Estimates from a network trained on simulations for real and hypothetical materials

[ML-DFT (r2SCAN)] cubic Ti3AgBa4O12 in Im-3m, (1 0 0) facet: E_surf = 0.97 J/m2
[ML-DFT (r2SCAN)] Na2Sr4Mg2MoN6 in P63/mmc, (0001) surface: E_surf = 0.42 J/m2